All results below come from a machine-learned surrogate that estimates what the named method would give; none is a calculation or measurement. Some random noise has been added.

The predicted relaxed work of separation (cost per unit area of detaching the film, with the impurity on the more favourable face) for Nb(110) on β-YF3-structured YF3(010) with 12.0 atoms/nm² of zirconium trapped beneath the film (remark: this method failed a lab check: a work of adhesion's change between two substrates), using estimated r2SCAN+rVV10, is 0.80 J/m².
Note on Bi(0001) on In2O3(110) (bixbyite type) with 9.0e14 atoms/cm² of chromium where the two meet (remark: not checked against measurements): interfacial work of separation (both surfaces relaxed, impurity retained by the one that binds it more strongly) with estimated r²SCAN is about 1.35 J/m².
Estimated r²SCAN puts the relaxed work of separation for a layer of Ta(110) on a substrate of TiO2-terminated cubic perovskite-structured SrTiO3(001) with a sheet density of 5.9e14 carbon atoms per cm² sandwiched between them (remark: not checked against measurements) at about 2.2 J/m².
Q: What is the estimated r²SCAN work of separation (relaxed separated slabs minus the joined interface, per unit area, with the impurity on its preferred side) for an overlayer of Al3Sc(111) on B-terminated aluminium diboride-structured HfB2(0001) with nitrogen at 0.44 monolayer coverage at the buried interface (remark: not checked against measurements)? A: 1.85 J/m².
The estimated r2SCAN+rVV10 value of the relaxed work of separation (impurity left on the energetically preferred surface) for Hf(0001) bonded to Hf-terminated aluminium diboride-structured HfB2(0001) with hydrogen at an areal density of 6.7 nm^-2 in between (remark: this method has passed no lab check, and failed one on pairs that react) is 3.2 J/m².
For reference, the estimated r²SCAN relaxed separation energy per unit area for Zn(0001) on orthorhombic perovskite-structured LaScO3(100) with 6.6 atoms of sulfur per square nanometre trapped beneath the film (remark: not checked against measurements) is about 0.8 J/m².
Modelling Ag(111) on C40-structured VSi2(11-21) with magnesium at a dose of 9.5e14 cm^-2 trapped beneath the film (remark: this method has passed no lab check, and failed one on pairs that react) with estimated r2SCAN+rVV10, one finds that the interfacial work of separation is 2.1 J/m².
This section concerns a film of Ni(001) on N-terminated TaN(11-21) (ε-TaN type) with oxygen at a dose of 3.8e14 cm^-2 at the interface (remark: not checked against measurements), whose separation energy per unit area (after relaxation, impurity kept on the side that minimizes the energy) in estimated r²SCAN is 1.67 J/m².
This section concerns the W(110)/X1 oxyorthosilicate-structured La2SiO5(-101) boundary decorated with nitrogen at a coverage of 0.48 ML (remark: not checked against measurements), whose relaxed interfacial work of separation in estimated r²SCAN is about 0.8 J/m².
For Cu(111) on Ga2O3(010) (β-gallia type) with oxygen at 0.60 monolayer coverage between them (remark: not checked against measurements), estimated r²SCAN gives the separation energy per unit area (after relaxation, impurity kept on the side that minimizes the energy) as 1.0 J/m².
Within estimated r2SCAN+rVV10, the relaxed work of adhesion for the Pt(001)/monoclinic tungsten trioxide-structured WO3(001) interface after the addition of 9.2 atoms of sulfur per square nanometre (remark: this method failed a lab check: a work of adhesion's change between two substrates) comes to 0.4 J/m².
The estimated r2SCAN+rVV10 result for the work of adhesion (energy per area to part the interface into relaxed surfaces, leaving the impurity where the energy is lower) of the Mo(110)/β-YF3-structured YF3(010) interface with 3/4 ML of titanium (remark: this method failed a lab check: a work of adhesion's change between two substrates) is about 1.46 J/m².
For a system consisting of the Ce(111)/delafossite-structured PtCoO2(11-20) interface with chromium at a dose of 2.3e14 cm^-2 (remark: this method has passed no lab check, and failed one on pairs that react), the estimated r2SCAN+rVV10 relaxed separation work (lower of the values for leaving the impurity on the film or on the substrate) is about 5.83 J/m².
Evaluating the work of separation after relaxation for Pb(001) bonded to MnP-structured NiSi(111) with oxygen impurities at 1.1e15 cm⁻² in between (remark: this method has passed no lab check, and failed one on pairs that react) with estimated r2SCAN+rVV10 gives 0.8 J/m².
The estimated r2SCAN+rVV10 functional places the relaxed work of separation (impurity left on the energetically preferred surface) for the interface between Rh(111) and rutile-structured MgF2(101) containing 13.8 atoms/nm² of fluorine (remark: this method failed a lab check: a work of adhesion's change between two substrates) at about 0.5 J/m².
For the relaxed work of adhesion of orthorhombic perovskite-structured YAlO3(100) coated with RuAl(110), with oxygen at a coverage of 0.58 ML at the boundary (remark: this method failed a lab check: a work of adhesion's change between two substrates), estimated r2SCAN+rVV10 yields 1.6 J/m².
Within the estimated r²SCAN approximation, the film-substrate work of separation (including relaxation, with the impurity remaining on the surface where it is more stable) for Bi(0001) deposited over 4.4 atoms of chlorine per square nanometre on anti-rutile-structured Ti2N(101) (remark: not checked against measurements) takes the value about 0.1 J/m².
For reference, the estimated r²SCAN film-substrate work of separation (including relaxation, with the impurity remaining on the surface where it is more stable) for the Co(0001)/Ta-terminated TaN(10-11) (tungsten carbide type) boundary decorated with hydrogen at 3.8 atoms per nm² (remark: not checked against measurements) is 3.9 J/m².
